1. ZnSe(110) with a TaNi3(010) overlayer: ML-r2SCAN+rVV10 with HSE06 band edges (remark: this method failed a lab check) Schottky barrier to the conduction band 0.72 eV
2. Ni2AgZn4 (I4/mmm): ML-DFT (r2SCAN) plasma energy 5.79 eV
3. Ni4Zn3Sb9 (Cm, No. 8): ML-DFT (r2SCAN) plasma energy 3.46 eV
4. (Lu,Pr)Ox-inserted amorphous SiO2/HfO2 (inserted cations: 75% Lu, 25% Pr): ML-DFT (r2SCAN) (remark: a learned potential made the glass; this method failed a lab check; the HfO2 is largely crystalline) ΔVth -0.337 V
5. Y59Ba27Ti14 glass: ML-DFT (r2SCAN) (remark: a learned potential made the glass; the modulus is about 15% above a fully relaxed glass's) E 25.0 GPa
6. amorphous Y41Sb27Sc26Al6 oxide: an ML model of a learned potential density 4.60 g/cm^3
7. LuGe2 (I4_1/amd, No. 141), Ge_Lu–Lu_Ge double antisite, charge: 0: ML-DFT (r2SCAN) E_f (close antisite pair) 2.98 eV
8. BaPb5Br12 (C2/m, No. 12): ML-DFT (r2SCAN) ε∞ (r2SCAN) 4.28